Crystal  Theory  Remark  Result
InAs0.6875P0.3125/In0.625Ga0.375As0.5625Sb0.4375 on InAs0.4375P0.5625(110)  ML-HSE06 with spin–orbit coupling  this method failed a lab check  ΔEc (In₀.₆₂₅Ga₀.₃₇₅As₀.₅₆₂₅Sb₀.₄₃₇₅ relative to InAs₀.₆₈₇₅P₀.₃₁₂₅) 0.20 eV
GaSb/AlGaAs (6.25% Al) grown on ZnSe(001)  ML-HSE06 with spin–orbit coupling  this method failed a lab check  ΔEc (Al₀.₀₆₂₅Ga₀.₉₃₇₅As relative to GaSb) -0.18 eV
AlGaAs (25% Al)/AlGaAs (68.75% Al) grown on Ge₀.₉Sn₀.₁(001)  ML-HSE06 with spin–orbit coupling  this method failed a lab check  ΔEc (Al₀.₆₈₇₅Ga₀.₃₁₂₅As relative to Al₀.₂₅Ga₀.₇₅As) 0.15 eV
InAsSb (25% Sb)/InP grown on InP(001)  ML-HSE06 with spin–orbit coupling  this method failed a lab check  ΔEc (InP relative to InAs₀.₇₅Sb₀.₂₅) 0.40 eV
InGaAs (87.5% In)/In₀.₄₃₇₅Al₀.₄₃₇₅Ga₀.₁₂₅As₀.₃₁₂₅P₀.₆₈₇₅ grown on InP(001)  ML-HSE06 with spin–orbit coupling  this method failed a lab check  ΔEc (In₀.₄₃₇₅Al₀.₄₃₇₅Ga₀.₁₂₅As₀.₃₁₂₅P₀.₆₈₇₅ relative to In₀.₈₇₅Ga₀.₁₂₅As) 0.87 eV
In0.3125Ga0.6875As/In0.375Al0.0625Ga0.5625As0.625P0.375 on GaAs(001)  ML-HSE06 with spin–orbit coupling  this method failed a lab check  ΔEc (In₀.₃₇₅Al₀.₀₆₂₅Ga₀.₅₆₂₅As₀.₆₂₅P₀.₃₇₅ relative to In₀.₃₁₂₅Ga₀.₆₈₇₅As) 0.25 eV
GaSb/Al0.875Ga0.125As0.5625P0.4375 on InP(001)  ML-HSE06 with spin–orbit coupling  this method failed a lab check  ΔEc (Al₀.₈₇₅Ga₀.₁₂₅As₀.₅₆₂₅P₀.₄₃₇₅ relative to GaSb) -0.43 eV
GaAsP (62.5% P)/AlGaP (50% Al) grown on AlP(110)  ML-HSE06 with spin–orbit coupling  this method failed a lab check  ΔEc (Al₀.₅Ga₀.₅P relative to GaAs₀.₃₇₅P₀.₆₂₅) -0.26 eV
ZnTe/HgMgSe (25% Hg) grown on Hg₀.₂₅Mg₀.₇₅Se(001)  ML-HSE06 with spin–orbit coupling  this method failed a lab check  ΔEc (Hg₀.₂₅Mg₀.₇₅Se relative to ZnTe) -1.11 eV
ZnSe/GaAsP (37.5% P) grown on Al₀.₈₁₂₅Ga₀.₁₈₇₅P(110)  ML-HSE06 with spin–orbit coupling  this method failed a lab check  ΔEc (GaAs₀.₆₂₅P₀.₃₇₅ relative to ZnSe) 0.08 eV
In0.9375Al0.0625As0.875Sb0.125/Al0.4375Ga0.5625Sb on AlSb(001)  ML-HSE06 with spin–orbit coupling  this method failed a lab check  ΔEc (Al₀.₄₃₇₅Ga₀.₅₆₂₅Sb relative to In₀.₉₃₇₅Al₀.₀₆₂₅As₀.₈₇₅Sb₀.₁₂₅) 1.16 eV
AlAs0.25P0.75/Hg0.6875Mg0.3125S0.9375Se0.0625 on GaP(001)  ML-HSE06 with spin–orbit coupling  this method failed a lab check  ΔEc (Hg₀.₆₈₇₅Mg₀.₃₁₂₅S₀.₉₃₇₅Se₀.₀₆₂₅ relative to AlAs₀.₂₅P₀.₇₅) -0.77 eV
HgCdS (43.75% Hg)/InAlAs (25% In) grown on InP(110)  ML-HSE06 with spin–orbit coupling  this method failed a lab check  ΔEc (In₀.₂₅Al₀.₇₅As relative to Hg₀.₄₃₇₅Cd₀.₅₆₂₅S) 1.20 eV
In₀.₅₆₂₅Ga₀.₄₃₇₅P₀.₉₃₇₅Sb₀.₀₆₂₅/ZnSeTe (18.75% Te) grown on In₀.₆₂₅Al₀.₃₇₅As(001)  ML-HSE06 with spin–orbit coupling  this method failed a lab check  ΔEc (ZnSe₀.₈₁₂₅Te₀.₁₈₇₅ relative to In₀.₅₆₂₅Ga₀.₄₃₇₅P₀.₉₃₇₅Sb₀.₀₆₂₅) 0.25 eV
InAlP (56.25% In)/GaAsSb (68.75% Sb) grown on Al₀.₉₃₇₅Ga₀.₀₆₂₅P(110)  ML-HSE06 with spin–orbit coupling  this method failed a lab check  ΔEc (GaAs₀.₃₁₂₅Sb₀.₆₈₇₅ relative to In₀.₅₆₂₅Al₀.₄₃₇₅P) 0.01 eV
GaSb/In0.0625Ga0.9375As0.6875Sb0.3125 on GaSb(001)  ML-HSE06 with spin–orbit coupling  this method failed a lab check  ΔEc (In₀.₀₆₂₅Ga₀.₉₃₇₅As₀.₆₈₇₅Sb₀.₃₁₂₅ relative to GaSb) -0.61 eV
ZnCdSe (18.75% Zn)/GaSb grown on InP(001)  ML-HSE06 with spin–orbit coupling  this method failed a lab check  ΔEc (GaSb relative to Zn₀.₁₈₇₅Cd₀.₈₁₂₅Se) 0.83 eV
In0.9375Al0.0625As0.5625P0.4375/InSb on InP(001)  ML-HSE06 with spin–orbit coupling  this method failed a lab check  ΔEc (InSb relative to In₀.₉₃₇₅Al₀.₀₆₂₅As₀.₅₆₂₅P₀.₄₃₇₅) 0.28 eV
InGaAs (56.25% In)/Si₀.₄₀₆₂₅Ge₀.₅Sn₀.₀₉₃₇₅ grown on InP₀.₅₆₂₅Sb₀.₄₃₇₅(001)  ML-HSE06 with spin–orbit coupling  this method failed a lab check  ΔEc (Si₀.₄₀₆₂₅Ge₀.₅Sn₀.₀₉₃₇₅ relative to In₀.₅₆₂₅Ga₀.₄₃₇₅As) 0.13 eV
In₀.₃₇₅Ga₀.₆₂₅As₀.₃₁₂₅P₀.₆₈₇₅/GaAs grown on InP(001)  ML-HSE06 with spin–orbit coupling  this method failed a lab check  ΔEc (GaAs relative to In₀.₃₇₅Ga₀.₆₂₅As₀.₃₁₂₅P₀.₆₈₇₅) -0.14 eV
CdSTe (75% Te)/Zn₀.₁₂₅Cd₀.₈₇₅Se₀.₂₅Te₀.₇₅ grown on CdTe(110)  ML-HSE06 with spin–orbit coupling  this method failed a lab check  ΔEc (Zn₀.₁₂₅Cd₀.₈₇₅Se₀.₂₅Te₀.₇₅ relative to CdS₀.₂₅Te₀.₇₅) 0.07 eV
In0.9375Al0.0625As0.125P0.875/Al0.6875Ga0.3125Sb on InP(110)  ML-HSE06 with spin–orbit coupling  this method failed a lab check  ΔEc (Al₀.₆₈₇₅Ga₀.₃₁₂₅Sb relative to In₀.₉₃₇₅Al₀.₀₆₂₅As₀.₁₂₅P₀.₈₇₅) 0.45 eV
In0.9375Al0.0625As0.875Sb0.125/MgSe0.75Te0.25 on GaAs(001)  ML-HSE06 with spin–orbit coupling  this method failed a lab check  ΔEc (MgSe₀.₇₅Te₀.₂₅ relative to In₀.₉₃₇₅Al₀.₀₆₂₅As₀.₈₇₅Sb₀.₁₂₅) 0.87 eV
In₀.₈₁₂₅Al₀.₁₈₇₅As₀.₈₁₂₅Sb₀.₁₈₇₅/AlAsSb (75% Sb) grown on InP(001)  ML-HSE06 with spin–orbit coupling  this method failed a lab check  ΔEc (AlAs₀.₂₅Sb₀.₇₅ relative to In₀.₈₁₂₅Al₀.₁₈₇₅As₀.₈₁₂₅Sb₀.₁₈₇₅) 0.78 eV